Estimates for ideal, clean interfaces

Cmcm ScGe2(010) on a Fm-3m Pb(110) substrate by ML-r2SCAN+rVV10 → work of separation 1.26 J/m²
Pm-3m LaMg(100) on a Fm-3m Co2MnSi(211) substrate by ML-r2SCAN+rVV10 → work of separation 3.05 J/m²
P-6m2 WC(10-10) on a C2/m NbSb2(20-1) substrate by ML-r2SCAN+rVV10 → work of separation 2.01 J/m²
Pmn2_1 WTe2(001) on a R-3m SrNiF6(11-20) substrate by ML-r2SCAN+rVV10 (remark: this method failed a lab check: work of separation) → work of separation 0.51 J/m²
Fm-3m Cs2PbCl6(111) on Fd-3m Si(111) by ML-r2SCAN+rVV10 → work of separation 1.93 J/m²
P6_222 NbGe2(0001) on an Im-3m W(100) substrate by ML-r2SCAN+rVV10 → work of separation 4.66 J/m²
I4/m Ti5Se4(110) on a P4/mbm Hf3Si2(100) substrate by ML-r2SCAN+rVV10 → work of separation 2.74 J/m²
Fm-3m CsH(110) on a Cmcm Sr2Ta2O7(010) substrate by ML-r2SCAN+rVV10 → work of separation 0.61 J/m²
P-6m2 NbN(10-11) on a R-3m Bi4Se3(0001) substrate by ML-r2SCAN+rVV10 → work of separation 2.55 J/m²
Pm-3m Ni3Ge(111) on P63/mmc Li3P(0001) by ML-r2SCAN+rVV10 (remark: this method failed a lab check: work of separation) → work of separation 1.26 J/m²
Fm-3m MgO(100) on a P4_2/mnm MnO2(110) substrate by ML-r2SCAN+rVV10 → work of separation 1.23 J/m²
Fm-3m Ni(110) on a R-3m Bi(01-12) substrate by ML-r2SCAN+rVV10 → work of separation 2.55 J/m²
Fm-3m Pb(100) on Fd-3m Gd2Ti2O7(100) by ML-r2SCAN+rVV10 (remark: this method failed a lab check: work of separation) → work of separation 0.55 J/m²
NiAl(110) on Al-ended AlB2(0001) (aluminium diboride structure) by ML-r2SCAN+rVV10 (remark: this method has passed no lab check, and failed one on pairs that react) → work of separation 2.87 J/m²
Pm-3m LuMg(111) on an I-42d AgGaTe2(110) substrate by ML-r2SCAN+rVV10 (remark: this method failed a lab check: work of separation) → work of separation 2.42 J/m²
P63/mmc Hf(0001) on I-4 Cu2ZnSnS4(100) by ML-r2SCAN+rVV10 (remark: this method failed a lab check: work of separation) → work of separation 2.99 J/m²
Fddd TiSi2(010) on a Pnnm FeAs2(101) substrate by ML-r2SCAN+rVV10 (remark: this method failed a lab check: work of separation) → work of separation 2.58 J/m²
Cmcm YGe3(010) on a F-43m ScPtSb(100) substrate by ML-r2SCAN+rVV10 (remark: this method failed a lab check: work of separation) → work of separation 2.03 J/m²
Im-3m Nb(110) on an I4/mcm Ir3Si(101) substrate by ML-r2SCAN+rVV10 → work of separation 5.66 J/m²
Fm-3m Cs2ZrCl6(100) on a P-3m1 CaCd2P2(0001) substrate by ML-r2SCAN+rVV10 → work of separation 0.2 J/m²
P6_3/mmc Pt2Si3(0001) on a R-3m CaCN2(01-12) substrate by ML-r2SCAN+rVV10 (remark: this method failed a lab check: work of separation) → work of separation 0.77 J/m²
I4/mmm ZrH2(101) on an I-42m Ag2ZnSnS4(001) substrate by ML-r2SCAN+rVV10 (remark: this method failed a lab check: work of separation) → work of separation 1 J/m²
Pm-3m AuZn(110) on a Pm-3m LiTl(110) substrate by ML-r2SCAN+rVV10 → work of separation 1.6 J/m²
Cmcm CaAg(010) on a P-62m TaN(11-20) substrate by ML-r2SCAN+rVV10 → work of separation 2.08 J/m²
Cmcm SrSn(010) on a P6_3/mmc Ru(10-10) substrate by ML-r2SCAN+rVV10 → work of separation 2.11 J/m²
Pm-3m RuAl(110) on a P2_1/m PbTi3O7(100) substrate by ML-r2SCAN+rVV10 (remark: this method failed a lab check: work of separation) → work of separation 1.09 J/m²
R-3m Ba3Nb2O8(0001) on a R-3c InF3(0001) substrate by ML-r2SCAN+rVV10 → work of separation 0.56 J/m²
Cmcm TlI(111) on an I-42d ZnCN2(110) substrate by ML-r2SCAN+rVV10 → work of separation 0.35 J/m²
P2_13 CoSi(111) on a R-3 MgPSe3(0001) substrate by ML-r2SCAN+rVV10 (remark: this method failed a lab check: work of separation) → work of separation 1.66 J/m²
Ce(111) on B-ended MgB2(0001) (aluminium diboride structure) by ML-r2SCAN+rVV10 (remark: this method has passed no lab check, and failed one on pairs that react) → work of separation 5.4 J/m²
I4/mmm Ca4P2O(001) on a Pnma CaSc2O4(001) substrate by ML-r2SCAN+rVV10 → work of separation 0.97 J/m²
P-3m1 Sc2C(0001) on a P-3m1 CaI2(0001) substrate by ML-r2SCAN+rVV10 (remark: this method failed a lab check: work of separation) → work of separation 0.29 J/m²